Estimates, from a fitted model

# ML-estimated Debye temperature [K]; ML-estimated thermal conductivity κ [W m⁻¹ K⁻¹]; ML-estimated compression modulus [GPa]; ML-estimated highest zone-centre phonon frequency [meV]
Fe2.92Sn0.27Ge0.75Te2 is 210 4.23 46 35.8
BaAg2SnTe2N2 is 180 1.14 45 70.4
I4/mmm Sr2MnBa2As2O2 is 220 1.42 51 50.3
Ca3Cd4O4 is 324 3.21 80 50.7
Mg2GeS4 is 375 2.12 56 54.6
Pmmm NbNiZnIr is 285 16.6 210 31.0
YSr2Pb is 179 0.90 31 16.4
HfNb2Ga4 is 387 16.4 140 35.3
LaPd13 is 264 34.5 170 27.2
LuNi2N0.1B1.9C is 388 22.3 200 139
Cu6P8Se11 is 246 2.01 46 51.9
Ga2BeS4 is 384 5.8 62 63.7
Na5Fe2S5 is 277 1.75 30 45.6
Hf5Mn6Ge8 is 355 4.15 130 36.3
Mg0.9Zn0.1SiAs2 is 321 8.1 67 51.2
Cd2IrO6Ti is 376 2.97 190 88.5
Ti0.46Fe0.54Te is 213 2.50 44 32.3
Sr2ScCoO5 is 415 3.06 110 91.0
LuSn2Pt2 is 183 21.3 130 24.3
Fe2O is 356 10.8 130 60.8
AlCu2Fe is 371 41.0 130 38.1
P0.7Si0.3MnFe is 479 4.87 140 57.6
As7W3 is 376 8.8 170 37.1
Cmcm La3Al3.6Sn0.4Pd4 is 247 10.6 90 35.9